# A fitted model's guesses for possibly hypothetical materials

SiS2 (I-42d), F on S's site
functional: ML-DD-RSH-CAM
remark: further charges may be stable
(1+/0) CTL above the VBM: 2.56 eV

MgSO4 (Cmcm), Ba on Mg's site
functional: ML-DD-RSH-CAM
remark: further charges may be stable
(1+/0) CTL above the VBM: 2.62 eV

Sr4RhTaO8 (Cmmm), Br incorporated on the O sublattice
functional: ML-HSE06
remark: further charges may be stable
(1+/0) CTL above the VBM: 2.35 eV

RbNaTlGaF6 (F-43m), Na vacancy
functional: ML-DD-RSH-CAM
remark: further charges may be stable
(1+/0) CTL above the VBM: 1.38 eV

CdS (F-43m), Cl incorporated on the S sublattice
functional: ML-r2SCAN with HSE06 band edges
remark: further charges may be stable
(1+/0) CTL above the VBM: 2.09 eV

MgP2O6 (C2/c), C on O's site
functional: ML-r2SCAN with HSE06 band edges
remark: further charges may be stable
(1+/0) CTL above the VBM: 2.17 eV

Hf3TiO8 (P-1), Nb on Hf's site
functional: ML-r2SCAN with HSE06 band edges
remark: further charges may be stable
(1+/0) CTL above the VBM: 3.68 eV

tetragonal PtS, Cl incorporated on the S sublattice
functional: ML-r2SCAN with HSE06 band edges
remark: further charges may be stable
(1+/0) CTL above the VBM: 1.60 eV